Surrogate-model predictions

{"compound": "silicon", "system": "Cl atom at an interstitial site paired with an extra, interstitial K atom", "method": "ML-HSE06", "remark": "shallow levels aren't counted", "transition level for +1/0 relative to the VBM [eV]": 0.91}
{"compound": "ZnO", "system": "mobile interstitial Ar [0], wurtzite", "method": "ML-estimated r2SCAN", "activation energy for migration [eV]": 0.84}
{"compound": "cubic ZnTe", "system": "one Br atom in place of a host Te atom next to Ti occupying one Zn site", "method": "ML-predicted HSE06", "remark": "shallow levels aren't counted", "E(+2/+1) − E_VBM [eV]": 0.29}
{"compound": "crystalline InGaZnO4, with Ga and Zn ordered in rows", "system": "As_Zn substitutional defect adjacent to W occupying one In site", "method": "ML-estimated HSE06", "binding energy (positive if they attract) (between neutral defects) [eV]": -0.15}
{"compound": "bixbyite In2O3", "space_group": "Ia-3", "system": "Mo replacing an In atom paired with a Re_In substitution", "method": "ML-HSE06", "binding energy with pair and constituents neutral [eV]": 0.04}
{"compound": "monoclinic ZrO2", "system": "N on O's site next to Sn on Zr's site", "method": "ML-estimated HSE06", "binding energy in the neutral charge state [eV]": 0.37}
{"compound": "zinc-blende InP", "system": "Cd_In-La_In complex", "method": "ML-predicted HSE06", "binding energy (attraction positive) for Cd_In(-1) + La_In(0) + h⁺ → Cd_In–La_In(0) [eV]": 0.14}
{"compound": "zircon, ZrSiO4", "system": "substitutional Hf on the Si sublattice next to a Cr_i interstitial", "method": "ML-predicted HSE06", "remark": "shallow levels aren't counted", "(+1/0) level measured from the valence band maximum [eV]": 4.48}